# Output of a DFT surrogate for real and hypothetical materials (not first-principles results)

[ML-DFT-r2SCAN] AuNi4O10 in Cm: largest site-resolved magnetic moment = 0.74 μB
[ML-DFT-r2SCAN] SrBe(WO4)2 in R-3, no. 148, at 300 K: ω at 50% κph accumulation = 46.4 cm^-1
[ML-DFT-r2SCAN] LaAl5Pd2PtRh4 in R-3m, no. 166: spectral width of the hyperbolic regime = 0.000 eV
[ML-DFT-r2SCAN] Ni3PdRh3AuF7 in Pmn21, no. 31: Debye characteristic temperature = 296 K
[ML-r2SCAN+rVV10] a-Si0.44As0.19Se0.37 (remark: a learned potential made the glass): average atomic coordination = 3.1
[ML-DFT-r2SCAN] NPt9Sc2 in P4/mmm, no. 123: calculated density = 17.4 g/cm^3
[ML-DFT-r2SCAN] CsV2SbO8 in P-3, no. 147: volume per atom = 17.7 Å³ per atom
[ML-r2SCAN+rVV10 shifted to the HSE06 gap] C6H15InF6N3As in P-1, no. 2: long-wavelength Δn = 0.039
[ML-r2SCAN+U shifted to the HSE06 gap] V2TiTa2O8 in C2/c, no. 15: α at 589 nm (direct transitions only) = 11.0 per μm
[ML-DFT-r2SCAN] YGaO2 in R3m, no. 160: atomisation energy per atom = 5.73 eV per atom
[ML-DFT-r2SCAN] CaB2MnC8 in P2/m: TD derived from the average phonon frequency = 1320 K
[ML-r2SCAN+U+rVV10] Co6AsP3H4S2O24 in P21/c, no. 14: predicted direct band gap = 3.38 eV
[ML-DFT-r2SCAN] Zr8IrAu2 in C2/m, no. 12: lowest of the three principal unscreened plasma energies = 2.09 eV
[ML-r2SCAN+U] Li4Mn3V(PO4)4 in Pm: net spin moment = 0.001 μB/atom
[ML-r2SCAN+rVV10] α-Al(111) on top of rhombohedral NaInSe2(10-14): interfacial dipole = 0.23 eV
[ML-r2SCAN+rVV10 shifted to the HSE06 gap] Ag2MgGeSe3S in Cm: α at 589 nm (direct transitions only) = 6.3 per μm
[ML-r2SCAN+rVV10] CsRbAgAuPb3Sn in P21/m: Young's modulus = 23.3 GPa
[ML-DFT-r2SCAN] Ba6HoSc2 in C2/m: elastic constant C33 = 24 GPa
[ML-r2SCAN+rVV10] NiAl(110) on LaScO3(100) (orthorhombic perovskite structure) (remark: this method failed a lab check): Wad (capped at 2γ_metal) = 1.41 J m⁻²
[ML-DFT-r2SCAN] CsLi3GeO4 in Cmcm: elastic constant C11 = 114 GPa
[ML-DFT-r2SCAN] HoCoIn5 in P4/mmm, no. 123: real permittivity ε′ at 633 nm = 4.6
[ML-DFT-r2SCAN] Na2La2Zr3O10 in I4/mmm, no. 139: ab-plane hole mass = 2.49 mₑ
[ML-DFT-r2SCAN] Ag2ZrNi in P4/mmm, no. 123: reflectivity at 650 nm = 57.5 %
[ML-DFT-r2SCAN] ZrMg3Pt2 in P6/mmm, no. 191: imaginary part of the interband dielectric function at 0.75 eV = 44.5
[ML-DFT-r2SCAN] Ti3MnIr2 in Cmmm: formation energy E_f calculated with spin–orbit coupling (SOC) = -0.74 eV per atom
[ML-DFT-r2SCAN] AuIr3As in Cmcm: lowest of the three principal unscreened plasma energies = 2.76 eV
[ML-r2SCAN+U] TlZn2VF8 in R-3, no. 148: formation energy E_f calculated with spin–orbit coupling (SOC) = -2.67 eV per atom
[ML-DFT-r2SCAN] Zr5AsP2 in I4/mcm, no. 140: L* (CIELAB colour) = 75.8
[ML-DFT-r2SCAN] CaPdIn in P-62m, no. 189: elastic constant C11 = 96 GPa
[ML-DFT-r2SCAN] Ba3In2Sn4 in I4/mcm: mean sound velocity vm = 2.02 km/s
[ML-DFT-r2SCAN] Cs2Al2IrPt3 in P-31m: Debye characteristic temperature = 157 K
[ML-DFT-r2SCAN] Mn5V6CoMo in R32, no. 155: formation energy E_f calculated with spin–orbit coupling (SOC) = -0.08 eV per atom